Machine-learned estimates follow: all values approximate what the named method would give, and none is a calculation or measurement. Some random noise has been added.

Note on an extra Na atom between lattice sites immediately neighbouring the B interstitial in Si (Fd-3m) (remark: all defects neutral): defect-pair binding energy with ML-HSE06 is 1.35 eV.
The entry for β-gallia-type Ga2O3(100) coated with Mo(110), with a sheet density of 1.0e15 N atoms per cm² at the boundary (remark: not checked against measurements) records the ML-r2SCAN relaxed work of adhesion as 0.6 J/m2.
Property: defect binding energy (pair and separate parts all uncharged, positive means bound); system: a single Ba atom replacing Si adjacent to substitutional H in Si (Fd-3m); ML-HSE06 value: 2.89 eV.
At the ML-HSE06 level, the trap binding energy (last interstitial only, all species neutral, positive if trapped) for a vacant site bordered by one In in substitutional positions in silicon with Sc at an interstitial site attached is about 2.58 eV.
